Estimates for ideal, clean interfaces

Crystal	Functional	Remark	Work of separation [J/m2]
Pnma SrHfO3(101) on F-43m CdS(100)	ML-r2SCAN+rVV10	-	1.13
RbHoO2 (10-11) [R-3m] covered by ZrPtGe (001) [Pnma]	ML-r2SCAN+rVV10	this method failed a lab check: work of separation	1.04
HfO2 (001) [P42/nmc] covered by CoB (210) [Pnma]	ML-r2SCAN+rVV10	this method failed a lab check: work of separation	1.11
Be (0001)/Li-ended LiAlO2 (101) (γ-LiAlO2 type) stack	ML-r2SCAN+rVV10	this method failed a lab check: a work of adhesion's change between two substrates	0.72
La (001)/LiYF4 (101) (scheelite type) stack	ML-r2SCAN+rVV10	this method failed a lab check: a work of adhesion's change between two substrates	0.51
ScPd3 (111) [Pm-3m] covered by InTe (111) [Fm-3m]	ML-r2SCAN+rVV10	-	2.01
YNiSb (110) [F-43m] covered by AgInSe2 (101) [I-42d]	ML-r2SCAN+rVV10	-	1.43
CsCuO (100) [Cmcm] covered by HfZrO4 (001) [P-1] [baddeleyite (001)]	ML-r2SCAN+rVV10	-	1.15
Ni (001)/SrMoO3 (110) (cubic perovskite type) stack	ML-r2SCAN+rVV10	this method has passed no lab check, and failed one on pairs that react	2.27
I4mm BaSrTi2O6(100) [perovskite (110)] on Pm-3m Rb3AuO(110)	ML-r2SCAN+rVV10	-	0.67
Al4C3 (0001) [R-3m] covered by Fe3Si (111) [Fm-3m]	ML-r2SCAN+rVV10	this method failed a lab check: work of separation	2.54
Na2S (111) [Fm-3m] covered by InSe (0001) [P63/mmc]	ML-r2SCAN+rVV10	-	0.23
Ta3B2 (111) [P4/mbm] covered by PtSn (10-10) [P63/mmc]	ML-r2SCAN+rVV10	-	2.9